Compound	Symmetry	Functional	Bare intraband plasma frequency ħω_p [eV]
BaPtBi	#194	ML-r2SCAN+rVV10	3.90
CaSb	#107	ML-r2SCAN+rVV10	4.40
Y2Zn16Sn	#164	ML-DFT (r2SCAN)	4.45
Ta4Mo3Ir	Pmmm	ML-DFT (r2SCAN)	5.34
Rh2PtZn9	#123	ML-DFT (r2SCAN)	6.16
Hf3Al5	#63	ML-DFT (r2SCAN)	3.44
AlAg8BiTe2	#166	ML-DFT (r2SCAN)	2.75
Ta11Ti4B20	Immm	ML-DFT (r2SCAN)	4.26
Eu5As3O7S6	#59	ML-DFT (r2SCAN)	0.93
Zr2NiPSe	#194	ML-DFT (r2SCAN)	3.25
Sr3Pd7Ga2	#166	ML-DFT (r2SCAN)	3.36
Ga2YZn4Si4	#71	ML-DFT (r2SCAN)	5.16
La2PtPdZn	#11	ML-DFT (r2SCAN)	3.03
CaCoP	#143	ML-DFT (r2SCAN)	1.45
W2Ni3Si Laves phase	-	ML-DFT (r2SCAN)	2.89
Ca4RuIr	C2/c	ML-DFT (r2SCAN)	2.56
Au2Zn	#139	ML-DFT (r2SCAN)	8.95
V5GaGe2	I4/mcm	ML-DFT (r2SCAN)	1.91
Mg5Ga2	#15	ML-DFT (r2SCAN)	4.09
Zn3Au5	Cmmm	ML-DFT (r2SCAN)	7.87
Sc5Pt4F	#123	ML-DFT (r2SCAN)	5.66
La2Ni4AgIn3	#115	ML-DFT (r2SCAN)	3.98
Ca2Rh3Si	#166	ML-DFT (r2SCAN)	4.34
Li4Fe4CoAs5	#85	ML-DFT (r2SCAN)	1.42